Estimates, from a fitted model

ML-estimated bulk modulus K [GPa]
Fe1.98Co0.02O3, 213
Pnma BeGa2O4, 211
Ho3Cu6As7O28, 78
ErOF, 145
Si0.9Ga0.1O1.972H0.016, 70
LaMn0.89Ga0.11O3, 138
P-3m1 Cu0.18Ni0.82Te2, 55
Ca2Ni2Al, 64
La3Lu5O12, 150
MgBr, 28.4
SrC2O5, 51
Na3P7, 21.1
rhombohedral Ba2Te11Pd6 (#167), 54
CsBaF3, 36.6
Ta2CuO, 222
BaTiGe3W3O18, 85
orthorhombic Cr2GeO4 (#70), 131
Ba5As3, 33.7
BaP, 37.3
Cs2CdGe, 12.2
YIr4Sn12, 105
Fm-3m Y0.99Sb0.01Se, 82
Fd-3m Sc2Ti2O7, 206
Cu3Si3Ag2GeS12, 49.7
monoclinic Li2TiSe3O12 (#12), 43.8
Ti2Cl, 66
rhombohedral Pb3Yb4O9 (#146), 89
monoclinic Ba11Re4O24 (#15), 94
Ba0.31La0.69FeO2.833, 148
Rb3TmFe4O9, 79
Ta2AuC, 250
Cu4Nb2O9, 91